Estimated by a model fitted to DFT

ML-predicted HSE gives a vacancy of O next to interstitial Cr in hexagonal La2O3 (space group P-3m1) a binding energy of the complex for V$_{\mathrm{O}}$ (q = +2) + Cr$_{\mathrm{i}}$ (q = +1) -> (V$_{\mathrm{O}}$–Cr$_{\mathrm{i}}$) (q = +3) (energy cost of separating the pair) of 0.18 eV.